| formula | space group | case | theory | remark | result |
|---|---|---|---|---|---|
| Au(111) coating on monoclinic tungsten trioxide-structured WO<sub>3</sub>(001) | - | - | ML-r²SCAN+rVV10 | this method failed a lab check | work of separation (WoS) 0.44 J/m^2 |
| amorphous Ga21As4Te67Se8 | - | - | ML-HSE | a learned potential made the glass | estimated electronic gap not counting tail states 1.34 eV |
| LiHgOCl | #51 | - | ML-r²SCAN+rVV10 | - | hole mass 1.62 m_0 |
| NbAu<sub>2</sub> in contact with α-Ga<sub>2</sub>O<sub>3</sub>(0001) | - | - | ML-r²SCAN with HSE06 band edges | this method failed a lab check | Schottky barrier to the conduction band 0.55 eV |
| Ca<sub>2</sub>Ge<sub>3</sub>O<sub>8</sub> | #12 | substitutional osmium impurity at the calcium site (Os<sub>Ca</sub>) | ML-HSE | further charges may be stable | transition level ε(+1/0) measured from the VBM 3.00 eV |
| KMn<sub>4</sub>O<sub>10</sub> | #63 | - | ML-r²SCAN+U | - | bulk modulus B 78 GPa |
| Zr<sub>2</sub>Co<sub>2</sub>PtO | #166 | - | ML-r²SCAN | - | estimated bandgap energy 0.00 eV |
| Ra2GdNbF11 | P-42m | - | ML-r²SCAN | - | hole mass 41 m_0 |